Approximate values from a learned model for possibly hypothetical materials (not calculations):

K3Y2BiS6 (space group C2/m) / ML-r²SCAN / average electron effective mass 0.95 mₑ